Crystal & Symmetry & System & Functional & Remark & Result \\
\hline
SnLa$_{2}$O$_{5}$ & Pnma, #62 & O interstitial (O$_\text{i}$), in the growth that favours it most & ML-r²SCAN with HSE06 band edges & further charges may be stable & formation energy with Fermi level in mid gap 1.15 eV \\
CoTiSrSi$_{2}$ & I$\bar{4}$m2, #119 & - & ML-r²SCAN & - & bulk modulus 83 GPa \\
Ti$_{8}$Cd$_{4}$N$_{7}$ & R$\bar{3}$m, #166 & (0001) face & ML-GGA-PBEsol & - & work function 4.27 eV \\
PdHf15N8 & Imm2 & (011) surface & ML-r²SCAN & - & surface energy 2.14 J/m² \\
Bi(0001)/CdF$_{2}$(111) interface & - & - & ML-r²SCAN+rVV10 with HSE06 band edges & - & electron barrier 0.45 eV \\
Cu$_{3}$Au(111)/K-terminated KMgF$_{3}$(001) interface & - & - & ML-r²SCAN+rVV10 with HSE06 band edges & - & electron barrier 5.72 eV \\
Ti6BeGeC2 & Cmcm & - & ML-r²SCAN & - & predicted band gap 0.00 eV \\
I4/mcm CuAl$_{2}$(110)/R$\bar{3}$ Te$_{4}$O$_{9}$(0001) stack & - & - & ML-r²SCAN+rVV10 & this method failed a lab check & work of separation 2.01 J/m² \\
a-Si$_{65}$H$_{35}$ (mass density 1.683 g cm⁻³) & - & - & ML-r²SCAN+rVV10 & a learned potential made the glass & Young's modulus 45.0 GPa \\
Ba3As4 & Fdd2 & - & ML-r²SCAN & - & formation energy -1.19 eV per atom \\
a-(Y$_{2}$O$_{3}$)$_{0.267}$(SiO$_{2}$)$_{0.519}$(La$_{2}$O$_{3}$)$_{0.215}$ & - & - & an ML model of a learned potential & - & density 4.74 g/cm³ \\
amorphous Si75Sn25 oxide & - & - & ML-r²SCAN & a learned potential made the glass & static dielectric constant 5.46 \\
Ru (elemental ruthenium) & P6$_{3}$/mmc, #194 & dilute-limit Ti incorporation & ML-r²SCAN & - & heat of solution from its element -1.09 eV \\
NaTi3O2N2 & R-3m & (10-11) surface & ML-r²SCAN & - & work function 2.86 eV \\
YGa$_{2}$/diamond(110) metal-semiconductor junction & - & - & ML-r²SCAN & - & interface energy 3.90 J/m² \\
In$_{2}$MgBaGe & Imm2, #44 & (010) face & ML-r²SCAN & - & work function 3.46 eV \\
Al$_{6}$Pt$_{4}$Ba & P$\bar{6}$m2, #187 & (11$\bar{2}$0) face & ML-r²SCAN & - & work function 3.90 eV \\
BiTi$_{3}$O & Cmcm, #63 & - & ML-r²SCAN & - & plasma frequency 2.89 eV \\
Cu$_{2}$GeS$_{3}$ (copper germanium sulphide) & Cmc2$_{1}$, #36 & (112) face, from the bulk band edges & ML-HSE & - & ionization potential 5.77 eV \\
K2SrNpTe4 & P2/m & (001) surface & ML-r²SCAN+rVV10 & - & surface energy 0.40 J/m² \\
Si/AlGaP (Al content 18.75%) heterojunction, coherently strained to (001)-oriented Ge & - & - & ML-HSE06 + SOC & this method failed a lab check & electron barrier from the first layer into the second 0.60 eV \\
WS$_{2}$ (tungsten(IV) sulfide) & P6$_{3}$/mmc, #194 & (10$\bar{1}$1) face & ML-RPBE & - & adsorption energy of H by RPBE 0.19 eV \\
Zn0.4375Cd0.5625Se/Zn0.1875Cd0.1875Mg0.625S0.3125Se0.6875 on Zn0.625Cd0.375Se(001) & - & - & ML-HSE06 + SOC & this method failed a lab check & hole barrier from the first layer into the second 0.67 eV \\
Pt(111) on YB6(111) (calcium hexaboride structure) & - & - & ML-r²SCAN+rVV10 & this method failed a lab check & work of separation 3.37 J/m² \\